Estimated by a model fitted to DFT

[ML-HSE06] wurtzite zinc oxide, nearest-neighbor Ca_Zn–V_O pair (remark: shallow levels aren't counted): charge-state transition level (+2/0) referenced to the VBM = 1.72 eV
[surrogate HSE06] cuprite cuprous oxide (Pn-3m), Ta_i migration, charge state 0: migration barrier = 0.68 eV
[ML-estimated r2SCAN] zinc-blende ZnS (F-43m), vacancy-mediated Hf diffusion on the Zn sublattice, charge state -1: migration barrier = 1.63 eV
[ML-predicted HSE06] α-quartz silica (P3_221), nearest-neighbor P_Si–Te_O pair: binding energy Eb (> 0 is attractive) for neutral defects = 1.46 eV
[ML-predicted HSE06] wurtzite gallium nitride, nearest-neighbor Mo_Ga–Zn_Ga pair (remark: shallow levels aren't counted): charge-state transition level (0/-1) referenced to the VBM = 2.98 eV
[surrogate r2SCAN] C54 titanium disilicide (Fddd), vacancy-mediated O diffusion on the Si sublattice: migration barrier = 1.2 eV
[ML-HSE06] ordered Hf0.5Zr0.5O2 (Pc), nearest-neighbor P_Hf–P_Hf pair, an ordered alloy (remark: shallow levels aren't counted): charge-state transition level (+2/0) referenced to the VBM = 4.04 eV
[surrogate HSE06] HfO2 (Pca21), Te on O's site next to a vacancy of Hf: binding energy Eb (> 0 is attractive) for neutral defects = 6.37 eV
[ML-predicted HSE06] Si2N2O (disilicon dinitride oxide) (Cmc2_1), nearest-neighbor Ga_Si–C_i pair (remark: shallow levels aren't counted): charge-state transition level (0/-1) referenced to the VBM = 3.35 eV
[ML-predicted HSE06] zinc-blende ZnSe (F-43m), Fe on Zn's site next to Sn on Zn's site: binding energy Eb (> 0 is attractive) for n-type limit, EF = Ec = 0.21 eV
[surrogate HSE06] bixbyite In2O3 (Ia-3), Br on O's site next to interstitial O (remark: shallow levels aren't counted): charge-state transition level (+3/+2) referenced to the VBM = 0.36 eV
[estimated r2SCAN] zinc-blende cadmium telluride (F-43m), P_i migration, charge state +3: migration barrier = 0.92 eV
[estimated HSE06] zinc-blende indium phosphide (F-43m), nearest-neighbor C_In–Zn_In pair: binding energy Eb (> 0 is attractive) for C_In^+1 + Zn_In^-1 -> (C_In-Zn_In)^0 = 0.33 eV
[ML-estimated r2SCAN] tetragonal zirconia (P4_2/nmc), Sn_i migration, charge state 0: migration barrier = 1.3 eV
[ML-predicted HSE06] h-boron nitride (P6_3/mmc), nearest-neighbor Ge_B–V_N pair: binding energy Eb (> 0 is attractive) for n-type limit, EF = Ec = 3.23 eV
[ML-predicted r2SCAN] diamond-cubic germanium (Fd-3m), Mn_i migration, charge state 0: migration barrier = 0.31 eV